ML estimates for materials that may not exist

- CaMg2Ga(201) surface in Pnma, #62: ML-r2SCAN work function φ 3.38 eV
- In2As in P-1, #2: ML-PBEsol formation energy -0.11 eV/atom
- KCoGa5 in Cmcm, neutral Co vacancy, Co-rich: ML-r2SCAN ΔEf 0.98 eV
- Cs3Lu2Cl9 in I4/mcm, #140: ML-HSE06 predicted Eg 6.20 eV
- BaCo2Au in Amm2: ML-r2SCAN Drude plasma frequency 2.82 eV
- LaSe2 in P21/c, neutral Se vacancy, Se-rich: ML-r2SCAN ΔEf 1.41 eV
- C21H14ClFO2As in P-1, #2: ML-r2SCAN+rVV10 effective mass (holes) 8.5 m₀
- amorphous Si50Mg31Ti19 oxide: ML-HSE06 (remark: a learned potential made the glass) predicted Eg including tail states 4.49 eV